compound & symmetry & functional & result \\
\hline
VGe & Pnma & ML-r2SCAN & Fermi-level spin polarization magnitude 0.0 % \\
Bi$_2$Pd$_9$V & P4/mmm & ML-r2SCAN & maximum local spin magnetic moment μ$_{spin}$ within a sphere 1.92 μ_B \\